Predictions of a model fitted to DFT for known or invented materials (not simulated directly):

CrPt6Ag in P4/mmm, no. 123 was studied in ML-r2SCAN meta-GGA, where its plasma energy ħω_p equals 4.52 eV.

Within ML-r2SCAN meta-GGA, ScHf3Ag8 in Cm, no. 8 is found to have a plasma energy ħω_p of 3.06 eV.

Within ML-r2SCAN meta-GGA, Hf3Sc3Mn2Ir8 in Cmm2, no. 35 is found to have a plasma energy ħω_p of 3.31 eV.

Within ML-r2SCAN meta-GGA, Zr8Ca3N2 in C2/m, no. 12 is found to have a plasma energy ħω_p of 1.77 eV.

Within ML-r2SCAN meta-GGA, Al2Cd3In4Au3 in Cmmm, no. 65 is found to have a plasma energy ħω_p of 6.40 eV.

Sr2RhSb2 in C2/m, no. 12 was studied in ML-r²SCAN+rVV10, where its plasma energy ħω_p equals 2.63 eV.

Within ML-r2SCAN meta-GGA, Ce2Sc4TiNb4N13 in Pnma, no. 62 is found to have a plasma energy ħω_p of 1.77 eV.

Pd6CuTe in C2/m was studied in ML-r2SCAN meta-GGA, where its plasma energy ħω_p equals 3.75 eV.

Within ML-r2SCAN meta-GGA, YZr5Zn6 in Immm, no. 71 is found to have a plasma energy ħω_p of 2.36 eV.

Within ML-r2SCAN meta-GGA, LaZn2SnGe in I4mm is found to have a plasma energy ħω_p of 4.65 eV.

Sr8Ni2Ge in Immm, no. 71 was studied in ML-r2SCAN meta-GGA, where its plasma energy ħω_p equals 1.82 eV.

Ca3Au4Ga4 in Immm, no. 71 was studied in ML-r2SCAN meta-GGA, where its plasma energy ħω_p equals 4.71 eV.

Ca2LaGa6 in P6/mmm, no. 191 was studied in ML-r2SCAN meta-GGA, where its plasma energy ħω_p equals 3.52 eV.

Within ML-r2SCAN meta-GGA, MgScRePdRh4 in Amm2, no. 38 is found to have a plasma energy ħω_p of 3.46 eV.

Ti6BS2 in P-62m, no. 189 was studied in ML-r2SCAN meta-GGA, where its plasma energy ħω_p equals 2.30 eV.

TaNbZn4Ga2 in P4/mmm, no. 123 was studied in ML-r2SCAN meta-GGA, where its plasma energy ħω_p equals 4.05 eV.

Pu2TiRuNb2 in P-4m2, no. 115 was studied in ML-r2SCAN meta-GGA, where its plasma energy ħω_p equals 2.55 eV.

Within ML-r2SCAN meta-GGA, Pa2Se3 in Pnma is found to have a ħω_p (r²SCAN) of 0.89 eV.

Sc4Ir2InRh in R-3m, no. 166 was studied in ML-r2SCAN meta-GGA, where its plasma energy ħω_p equals 3.85 eV.

Within ML-r2SCAN meta-GGA, La4Sc2Ni4Ag3 in P4/mmm, no. 123 is found to have a plasma energy ħω_p of 3.43 eV.

NiLaCo2Ta6 in P4/mmm, no. 123 was studied in ML-r²SCAN+U, where its plasma energy ħω_p equals 3.21 eV.

Within ML-r2SCAN meta-GGA, Y3Mg3Zn6In2Au10 in C2 is found to have a plasma energy ħω_p of 4.24 eV.

Co8CrSi2 in P3m1 was studied in ML-r2SCAN meta-GGA, where its plasma energy ħω_p equals 2.99 eV.

Cl2NbCo3 in R-3m, no. 166 was studied in ML-r2SCAN meta-GGA, where its ħω_p (r²SCAN) equals 1.80 eV.